Predictions of a model fitted to DFT for materials that may not exist.

crystal  symmetry  theory  r2SCAN-calculated ε_inf
hexagonal K4(S2)(CO3)  P-6m2, #187  ML-r2SCAN  2.57